Predictions of a model fitted to DFT for materials that may not exist (not simulated directly)

[ML-r2SCAN+rVV10] amorphous Ge23Se56S21 (remark: a learned potential made the glass): Young's modulus of elasticity = 12.5 GPa
[ML-r2SCAN+rVV10 with HSE06 band edges] Ag(001)/NaCl(110) (rock salt structure): Schottky barrier height for electrons = 2.62 eV
[ML-r2SCAN+rVV10] YAgTe2 (space group P3m1), neutral Te vacancy, Te-rich: energy of formation = 2.20 eV
[ML-DFT-r2SCAN] tetragonal BaY2Mg3 (space group P4/mmm), (201) surface plane: E_vac − E_F = 2.91 eV
[ML-r2SCAN and HSE06] tetragonal BaCuGe4O10 (space group P4/ncc): total (electronic + ionic) dielectric constant = 7.7
[ML-HSE06 with spin–orbit coupling] CdS/MgS0.5Se0.25Te0.25 heterojunction (substrate: ZnSe0.25Te0.75(001)) (remark: this method failed a lab check): conduction band offset E_c(MgS0.5Se0.25Te0.25) − E_c(CdS) = 1.36 eV
[ML-DFT-r2SCAN] orthorhombic Mn4Zr4Ni4SnSb3 (space group Cmmm): bulk modulus B_0 = 118 GPa
[ML-DFT-HSE06] monoclinic NaGa6Co2AgS13 (space group Pc): estimated band gap E_g = 1.80 eV